Estimates for ideal, clean interfaces

1. Nb5Si3(100) [I4/mcm]/CdCN2(11-20) [R-3m] interface: ML-estimated r2SCAN+rVV10 (remark: this method failed a lab check: work of separation) interface separation energy 1.9 J m-2
2. SrSn(001) [Cmcm]/OsP2(001) [Pnnm] interface: ML-estimated r2SCAN+rVV10 (remark: this method failed a lab check: work of separation) interface separation energy 1.8 J m-2
3. baddeleyite-type ZrO2(001)/Pb(111) interface: ML-estimated r2SCAN+rVV10 (remark: this method failed a lab check: a work of adhesion's change between two substrates) work of interfacial separation per unit area 0.5 J m-2
4. Mo2N(001) [I4_1/amd]/Y5Ge3(10-10) [P6_3/mcm] interface: ML-estimated r2SCAN+rVV10 interface separation energy 2.8 J m-2